# Neural-network predictions (not simulated directly)

Calculations on Be2BO3Cl in R-3c with ML-HSE06 yield an estimated least direct gap of 7.40 eV.
With ML-r²SCAN, we obtain for Ge3W2O9 in Pnma a widest phonon gap of 53 cm-1.
Calculations on Y2CaS2Se2(001) in P2/m (from the bulk band edges) with ML-r2SCAN+rVV10 yield an electron affinity of 2.49 eV.
Calculations on GaLaSr2S5 in Cmc21 with ML-r²SCAN yield an elastic constant (C44) of 18.7 GPa.
With ML-r²SCAN, we obtain for Ga3MgY in Cmcm a highest plasma frequency of 5.15 eV.
With ML-r²SCAN, we obtain for a neutral nitrogen monovacancy (V_N) in Ti3Si2N in Immm (at the N-rich extreme) a unrelaxed formation energy of 3.86 eV.
Calculations on La2MgAl in Imm2 with ML-r²SCAN yield a least unscreened plasma energy over polarisations of 2.63 eV.
With ML-r²SCAN, we obtain for half-Heusler BiNiDy(100) (from the bulk band edges) (remark: 4f levels left out) an electron affinity of 3.34 eV.